| formula | symmetry | method | Fermi-surface rms average of vF [×10⁵ m/s] |
|---|---|---|---|
| Ni5SiBi | P4/mmm | ML-r²SCAN | 3.50 |